compound & space group & case & functional & remark & result \\
\hline
Ti2Ir9Zn & P4/mmm & Ir and Zn on each other's sites, charge: 0 & ML-r2SCAN & - & ΔE for site exchange of a nearby atom pair -0.2 eV \\
Si(111) with a TaNi$_{2}$ overlayer & - & - & ML-r2SCAN with HSE06 band edges & this method failed a lab check & Schottky barrier Φ$_{n}$ 0.5 eV \\
HfPdCuIn & F$\bar{4}$3m & - & ML-PBEsol & - & K$_{0}$ 155 GPa \\
YBi(AsO4)2 & I-4m2 & - & ML-r2SCAN & - & hole effective mass 1.2 m_e \\